compound, symmetry, case, method, result
ordered AlAs0.25P0.75, Amm2, (111) face, an ML model of the study of adsorption in HSE06 (starting from r2SCAN+rVV10's structures), energy of oxygen adsorption with the Heyd–Scuseria–Ernzerhof (HSE06) functional 0.2 eV
Mo15Te19, P63/m, (10-10) surface, an ML model of the study of adsorption in HSE06+D4 (starting from r2SCAN's structures), S adsorption energy (HSE06+D4) -0.2 eV
Ti5CSb3, P63/mcm, (10-10) surface, "ML-BEEF-vdW, on RPBE's structures", BEEF-vdW hydrogen adsorption energy E_ads -0.7 eV
Mo2Ni2MnLaBa2O12, P2_1, (001) face, an ML model of the study of adsorption in HSE06+D4 (starting from r2SCAN's structures), adsorption energy E_ads of CO calculated using HSE06 with the D4 dispersion correction -0.9 eV
Sc2SiNi6Ge4, P-6m2, (10-12) surface, ML-r2SCAN, r2SCAN Ead(HCOO) -3.1 eV
GaIn2Rh3, Cmmm, (010) face, ML-RPBE, energy of hydrogen adsorption with the revised Perdew–Burke–Ernzerhof (RPBE) functional -0.2 eV
WMnB3, Cmcm, (131) face, an ML model of the study of adsorption in HSE06+D4 (starting from r2SCAN's structures), O adsorption energy (HSE06+D4) -0.9 eV
Zn2Pt2ScSr, P-3m1, (0001) face, an ML model of the study of adsorption in HSE06 (starting from r2SCAN's structures), energy of adsorption of CO from the Heyd–Scuseria–Ernzerhof (HSE06) functional -1.0 eV
AgRa3O4, Pm-3m, (100) face, ML-RPBE, energy of oxygen adsorption with the revised Perdew–Burke–Ernzerhof (RPBE) functional 2.1 eV
Be2ZnP2, P-3m1, (10-12) face, an ML model of the study of adsorption in HSE06 (starting from r2SCAN+rVV10's structures), energy of adsorption of CO from the Heyd–Scuseria–Ernzerhof (HSE06) functional -0.5 eV
Ga2O(PO4), P-1, (121) surface, an ML model of the study of adsorption in HSE06 (starting from r2SCAN's structures), energy of adsorption of NH3 from the Heyd–Scuseria–Ernzerhof (HSE06) functional -1.4 eV
NiSc3B7, Cmcm, (001) face, ML-RPBE, energy of chlorine adsorption with the revised Perdew–Burke–Ernzerhof (RPBE) functional -2.1 eV